Estimated by a model fitted to DFT

With ML-r2SCAN+rVV10, we obtain for the cubic GaSb(110)/cubic Bi2Sn2O7(110) interface an ideal work of separation (W_sep) of 0.6 J m⁻².

Calculations on P4/mmm FePt(100) on P-421c Pd4Se(100) with ML-r2SCAN+rVV10 yield an ideal work of separation (W_sep) of 3.63 J m⁻².

Calculations on the tetragonal AuI(001)/tetragonal Sr4As2O(001) interface with ML-r2SCAN+rVV10 yield an ideal work of separation (W_sep) of 0.36 J m⁻².

Calculations on the antiperovskite K3AuO(100)/tetragonal Zr3GeO8(001) interface with ML-r2SCAN+rVV10 yield an ideal work of separation (W_sep) of 0.65 J m⁻².

With ML-r2SCAN+rVV10, we obtain for the rhombohedral B13C2(01-15)/tetragonal CoPt(001) interface an ideal work of separation (W_sep) of 4.46 J m⁻².

With ML-r2SCAN+rVV10, we obtain for Fd-3m HfMo2(111) on Pnnm In4Te3(010) (remark: this method failed a lab check: work of separation) an ideal work of separation (W_sep) of 2.19 J m⁻².

With ML-r2SCAN+rVV10, we obtain for the antifluorite Li2O(111)/cubic MgSe(100) interface an ideal work of separation (W_sep) of 0.47 J m⁻².

Calculations on Ru(0001) on YAlO3(010) (orthorhombic perovskite structure) with ML-r2SCAN+rVV10 (remark: this method failed a lab check: a work of adhesion's change between two substrates) yield a separation work of 2.31 J m⁻².

Calculations on the olivine-type Ca2GeO4(010)/cubic CoCr2O4(111) interface with ML-r2SCAN+rVV10 yield an ideal work of separation (W_sep) of 1.87 J m⁻².

Calculations on F-43m AlAs(110) on Fd-3m ZnAl2O4(110) with ML-r2SCAN+rVV10 yield an ideal work of separation (W_sep) of 1.69 J m⁻².

Calculations on Cmcm HfSi2(010) on P63/mmc C(0001) with ML-r2SCAN+rVV10 yield an ideal work of separation (W_sep) of 0.63 J m⁻².

Calculations on Imma BaAg2(121) on P63/mmc V2GaC(0001) with ML-r2SCAN+rVV10 yield an ideal work of separation (W_sep) of 2.21 J m⁻².

Calculations on La(001) on a baddeleyite-type HfO2(111) substrate with ML-r2SCAN+rVV10 (remark: this method failed a lab check: a work of adhesion's change between two substrates) yield a separation work of 1.4 J m⁻².

Calculations on the AlB2-type YSi2(10-10)/cubic Rb3AuO(110) interface with ML-r2SCAN+rVV10 (remark: this method failed a lab check: work of separation) yield an ideal work of separation (W_sep) of 0.37 J m⁻².

Calculations on the zinc-blende AlSb(111)A/rhombohedral TlSbTe2(0001) interface with ML-r2SCAN+rVV10 yield an ideal work of separation (W_sep) of 0.58 J m⁻².

With ML-r2SCAN+rVV10, we obtain for the L12 NbIr3(110)/hexagonal NbSi2(10-10) interface an ideal work of separation (W_sep) of 6.43 J m⁻².

With ML-r2SCAN+rVV10, we obtain for the tetragonal ZrSiSe(001)/cubic LaMg(100) interface an ideal work of separation (W_sep) of 1.61 J m⁻².

With ML-r2SCAN+rVV10, we obtain for the β-Ta2N(10-10)/hexagonal GaN(10-10) interface (remark: this method failed a lab check: work of separation) an ideal work of separation (W_sep) of 3.14 J m⁻².

Calculations on the rhombohedral Zr3O(0001)/orthorhombic InGaN2(010) [wurtzite (10-10)] interface with ML-r2SCAN+rVV10 (remark: this method failed a lab check: work of separation) yield an ideal work of separation (W_sep) of 3.84 J m⁻².

Calculations on P63/mmc Ti2AlC(0001) on P63/mcm Zr5Ge3(10-10) with ML-r2SCAN+rVV10 yield an ideal work of separation (W_sep) of 3.96 J m⁻².

With ML-r2SCAN+rVV10, we obtain for the delafossite CuCrO2(11-20)/hexagonal Al5C3N(0001) interface an ideal work of separation (W_sep) of 1.67 J m⁻².

Calculations on the tetragonal CuInS2(103)/orthorhombic CaCl2(100) interface with ML-r2SCAN+rVV10 yield an ideal work of separation (W_sep) of 0.73 J m⁻².

Calculations on P4/mbm Hf3Si2(110) on P63/mmc Tb(0001) with ML-r2SCAN+rVV10 yield an ideal work of separation (W_sep) of 3.36 J m⁻².

With ML-r2SCAN+rVV10, we obtain for Ag(001) on a CoSi2(110) substrate (remark: this method has passed no lab check, and failed one on pairs that react) a separation work of 2.28 J m⁻².